Within ML-r2SCAN meta-GGA, C9H9N5O3 in Cc is found to have a hole effective mass of 9.2 m_0.
CsLiMnI4 in I-4 was studied in ML-r2SCAN+U+rVV10, where its hole effective mass equals 3.18 m_0.
Ba3ZnO4 in R-3c was studied in ML-r2SCAN meta-GGA, where its hole effective mass equals 2.00 m_0.
C9H20Br5N in I-4 was studied in ML-r2SCAN+rVV10, where its hole effective mass equals 6.4 m_0.
Cs2AgPb4I6Br9 in P-1 was studied in ML-r2SCAN+rVV10, where its hole effective mass equals 2.47 m_0.
Rb7Ba3Si11 in I41/acd was studied in ML-r2SCAN meta-GGA, where its hole effective mass equals 2.58 m_0.
Within ML-r2SCAN meta-GGA, InAl2P3 in Cc is found to have a hole effective mass of 0.62 m_0.
Within ML-r2SCAN meta-GGA, LuNSe in P-6m2 is found to have a hole effective mass of 0.44 m_0.
Within ML-r2SCAN meta-GGA, MgThSe3 in Cmcm is found to have a hole effective mass of 0.67 m_0.
SbAsSe3 in C2/m was studied in ML-r2SCAN+rVV10, where its hole effective mass equals 0.42 m_0.
Within ML-r2SCAN+rVV10, RbLiYCl5 in C2/c is found to have a hole effective mass of 5.6 m_0.
Tl2CeO3 in C2/m was studied in ML-r2SCAN meta-GGA, where its hole effective mass equals 1.07 m_0.
SnIF in P42/mmc was studied in ML-r2SCAN+rVV10, where its hole effective mass equals 0.66 m_0.
Within ML-r2SCAN+rVV10, Fr4HfZrI8Cl4 in P3m1 is found to have a hole effective mass of 1.32 m_0.
RbTaOBr4 in C2 was studied in ML-r2SCAN+rVV10, averaged at 300 K, where its direction-averaged hole mass equals 2.13 m_0.
Within ML-r2SCAN meta-GGA, PbHfSi2O7 in C2 is found to have a hole effective mass of 2.10 m_0.
Na3Al2(BO3)3 in P1 was studied in ML-r2SCAN meta-GGA, where its hole effective mass equals 12.0 m_0.
Li2Ge2O5 in Imm2 was studied in ML-r2SCAN meta-GGA, where its hole effective mass equals 3.3 m_0.
Within ML-r2SCAN+U, Rb3MgCo2F9 in I41/a is found to have a hole effective mass of 40 m_0.
AgAl5Se4S4 in P-42m was studied in ML-r2SCAN+rVV10, where its hole effective mass equals 1.57 m_0.
Tl4In3AlS8 in P4/nbm was studied in ML-r2SCAN+rVV10, where its hole effective mass equals 0.61 m_0.
Ta3Cl7 in Cmce was studied in ML-r2SCAN meta-GGA, where its hole effective mass equals 7.0 m_0.
Within ML-r2SCAN meta-GGA, Sr3IrO6 in R-3 is found to have a hole effective mass of 6.1 m_0.
Within ML-r2SCAN+U+rVV10, RbK2CeBr6 in P21/c is found to have a hole effective mass of 44 m_0.
BaPrZnGaSe5 in P1 was studied in ML-r2SCAN+rVV10, without spin-orbit coupling, averaged at 300 K, where its direction-averaged hole mass equals 0.69 m_0.
Within ML-r2SCAN+rVV10, C7H15NO10Zn in P-1 is found to have a hole effective mass of 10.8 m_0.
Within ML-r2SCAN+rVV10, Se36H26S4 in P-1 is found to have a hole effective mass of 3.5 m_0.
Within ML-r2SCAN+rVV10, Li3UVBrF9 in C2/m is found to have a hole effective mass of 25.8 m_0.
RbNaCuP in Pmmn was studied in ML-r2SCAN meta-GGA, where its hole effective mass equals 1.11 m_0.
LaPuO2Br2 in P4mm was studied in ML-r2SCAN+rVV10, where its hole effective mass equals 27.1 m_0.
C4H32Ca3O26P2 in P-1 was studied in ML-r2SCAN+rVV10, where its hole effective mass equals 25.0 m_0.
Within ML-r2SCAN meta-GGA, K2SrCeF8 in I-4m2 is found to have a hole effective mass of 9.3 m_0.